Nd4Nb3Cu4Pt [No. 204] by ML-r2SCAN → longitudinal wave speed c_L 4.0 km/s